# Values estimated by a neural network for real and hypothetical materials

At the ML-r²SCAN level, La3Rh4Sr9Zn4 (P-31m) shows a compression modulus of 26.0 GPa.
At the ML-r²SCAN level, Ti3V4N8 (P63/mmc) shows a compression modulus of 297 GPa.
According to ML-r²SCAN, Co6Ir6NbRu3Ta2 (Cmcm) has a compression modulus of 272 GPa.
At the ML-r²SCAN level, Al5IrSc (P4/mmm) shows a compression modulus of 115 GPa.
According to ML-r²SCAN, RbMo26Bi4 (P4/mmm) has a compression modulus of 98 GPa.
According to ML-r2SCAN+rVV10, Br7Cd4Cl11Tl (C2/m) has a compression modulus of 17.9 GPa.
At the ML-r²SCAN level, CN3Zr4 (Cmmm) shows a compression modulus of 254 GPa.
At the ML-r2SCAN+rVV10 level, C3H7N3O5 (C2/c) shows a compression modulus of 21.4 GPa.